single-layer Bi<sub>2</sub>Te<sub>3</sub>/In(101) by ML-r2SCAN+rVV10 => unrelaxed W<sub>sep</sub> 0.5 J/m²
monolayer PtSe2 on NbSe2 by ML-r2SCAN+rVV10 => unrelaxed W<sub>sep</sub> 0.3 J/m²
single-layer ZrS<sub>2</sub>/Rh(111) by ML-r2SCAN+rVV10 => unrelaxed W<sub>sep</sub> 1.9 J/m²
single-layer InSe/Os(0001) by ML-r2SCAN+rVV10 => unrelaxed W<sub>sep</sub> 2.1 J/m²
single-layer TiS<sub>3</sub>/TaS<sub>2</sub> by ML-r2SCAN+rVV10 => unrelaxed W<sub>sep</sub> 0.3 J/m²
monolayer HfSe2 on Au(110) by ML-r2SCAN+rVV10 => unrelaxed W<sub>sep</sub> 0.7 J/m²
single-layer arsenene/TaSe<sub>2</sub> by ML-r2SCAN+rVV10 => unrelaxed W<sub>sep</sub> 0.3 J/m²
single-layer PdSe<sub>2</sub>/Ta<sub>2</sub>Se by ML-r2SCAN+rVV10 => unrelaxed W<sub>sep</sub> 0.4 J/m²
monolayer MoTe2 on NbSe2 by ML-r2SCAN+rVV10 => unrelaxed W<sub>sep</sub> 0.3 J/m²
single-layer HfSe<sub>2</sub>/TiS<sub>2</sub> by ML-r2SCAN+rVV10 => unrelaxed W<sub>sep</sub> 0.2 J/m²
monolayer h-BN on Sb(01-12) by ML-r2SCAN+rVV10 => unrelaxed W<sub>sep</sub> 0.3 J/m²
single-layer SnSe<sub>2</sub>/NiSi<sub>2</sub>(110) by ML-r2SCAN+rVV10 => unrelaxed W<sub>sep</sub> 0.5 J/m²
single-layer PtSe<sub>2</sub>/Ag(111) by ML-r2SCAN+rVV10 => unrelaxed W<sub>sep</sub> 0.9 J/m²
monolayer BiOCl on Os(10-10) by ML-r2SCAN+rVV10 => unrelaxed W<sub>sep</sub> 0.6 J/m²
single-layer PdSe<sub>2</sub>/Nb<sub>2</sub>CS<sub>2</sub> by ML-r2SCAN+rVV10 => unrelaxed W<sub>sep</sub> 0.3 J/m²
single-layer WSi<sub>2</sub>N<sub>4</sub>/RuO<sub>2</sub>(110) by ML-r2SCAN+rVV10 => unrelaxed W<sub>sep</sub> 0.4 J/m²